Estimated by a model fitted to DFT

Mo₃Si(110)/PdCoO₂(011̄2) by ML-estimated r2SCAN+rVV10 → interfacial work of separation 3.22 J/m²
Ir₄Si₅(100)/Pt₆Si₅(001) by ML-estimated r2SCAN+rVV10 → interfacial work of separation 3.35 J/m²
SnS(100)/orthorhombic BaTiO₃(010) by ML-estimated r2SCAN+rVV10 → interfacial work of separation 0.49 J/m²
Na(110)/CuGaTe₂(110) by ML-estimated r2SCAN+rVV10 (remark: this method failed a lab check: work of separation) → interfacial work of separation 1.09 J/m²
P63/mmc Tm(10-10) on P-62m TaN(10-11) by ML-estimated r2SCAN+rVV10 → interfacial work of separation 3.76 J/m²
PdSb₂(110)/HfB₂(101̄1) by ML-estimated r2SCAN+rVV10 → interfacial work of separation 2.46 J/m²
KF(100)/CaGe₂O₅(010) by ML-estimated r2SCAN+rVV10 → interfacial work of separation 0.5 J/m²
PdCoO₂(0001)/CoAl(100) by ML-estimated r2SCAN+rVV10 → interfacial work of separation 5.14 J/m²
LaSF(001)/YNiBi(100) by ML-estimated r2SCAN+rVV10 → interfacial work of separation 1.15 J/m²
Ti(0001) on TiAl-terminated Ti₃AlN(001) by ML-estimated r2SCAN+rVV10 (remark: this method has passed no lab check, and failed one on pairs that react) → interfacial work of separation 3.59 J/m²
PdCu₃(111)/NdZn(111) by ML-estimated r2SCAN+rVV10 → interfacial work of separation 2.86 J/m²
IrGe(001)/LaH₂(110) by ML-estimated r2SCAN+rVV10 → interfacial work of separation 1.86 J/m²
BaNb₇O₉(001)/TiRu(110) by ML-estimated r2SCAN+rVV10 → interfacial work of separation 2.19 J/m²
Au(110)/CuInS₂(101) by ML-estimated r2SCAN+rVV10 (remark: this method failed a lab check: work of separation) → interfacial work of separation 1.25 J/m²
RbDyO₂(101̄4)/CdCl₂(0001) by ML-estimated r2SCAN+rVV10 → interfacial work of separation 0.37 J/m²
W₂C(010)/Cu₃Au(111) by ML-estimated r2SCAN+rVV10 → interfacial work of separation 3.82 J/m²
P4/nmm InBi(001) on P63/mmc InSe(0001) by ML-estimated r2SCAN+rVV10 (remark: this method failed a lab check: work of separation) → interfacial work of separation 0.24 J/m²
Nb₄O₅(201)/CuTe(001) by ML-estimated r2SCAN+rVV10 → interfacial work of separation 0.86 J/m²
Pt₂B(0001)/ZrIr₃(111) by ML-estimated r2SCAN+rVV10 → interfacial work of separation 4.17 J/m²
LiF(100)/cubic CuI(100) by ML-estimated r2SCAN+rVV10 → interfacial work of separation 0.18 J/m²
Y₃Ge₅(001)/cubic SrZrO₃(100) by ML-estimated r2SCAN+rVV10 (remark: this method failed a lab check: work of separation) → interfacial work of separation 1.18 J/m²
Ti₃AlC₂(0001)/SrCaSn(100) by ML-estimated r2SCAN+rVV10 (remark: this method failed a lab check: work of separation) → interfacial work of separation 1.53 J/m²
Pm-3m LaZn(110) on I4/m Nb5Te4(110) by ML-estimated r2SCAN+rVV10 → interfacial work of separation 1.35 J/m²
AlGa₃N₄(010) [wurtzite (11-20)]/CuCl(110) by ML-estimated r2SCAN+rVV10 → interfacial work of separation 0.98 J/m²